amorphous Sr39B32Si29 oxide / ML-r2SCAN+rVV10 (remark: a learned potential made the glass) / tensile modulus 54 GPa
ErAu on BP(001) / ML-r2SCAN meta-GGA / specific interface energy γ_i 0.43 J m⁻²
titanite-type AlCaO5Ta / ML-r2SCAN and r2SCAN+rVV10 / ε(0) 26.8
Mo(Te) alloy at 850 K / ML-r2SCAN meta-GGA / grain boundary segregation free energy -1.32 eV